Values estimated by a neural network for possibly hypothetical materials.

With ML-r²SCAN+rVV10, we obtain for Pd$_{2}$TaSe$_{3}$ in P2$_{1}$/m a formation enthalpy of -0.57 eV/atom.
Calculations on amorphous Bi59Si26Nb15 oxide with ML-r²SCAN with HSE06's shift (remark: a learned potential made the glass; this method failed a lab check) yield an estimated optical band gap (Tauc) of 3.80 eV.
Calculations on an In$_{0.25}$Ga$_{0.75}$As$_{0.8125}$Sb$_{0.1875}$/Al$_{0.6875}$Ga$_{0.3125}$As$_{0.6875}$Sb$_{0.3125}$ heterostructure grown on GaAs(001) with ML-HSE06 + SOC (remark: this method failed a lab check) yield a conduction band offset of Al$_{0.6875}$Ga$_{0.3125}$As$_{0.6875}$Sb$_{0.3125}$ with respect to In$_{0.25}$Ga$_{0.75}$As$_{0.8125}$Sb$_{0.1875}$ of 0.40 eV.
Calculations on bilayer NaW2O2Br6 with ML-r²SCAN+rVV10 (remark: this method failed a lab check) yield a work of adhesion (W$_{ad}$) of 0.242 J/m².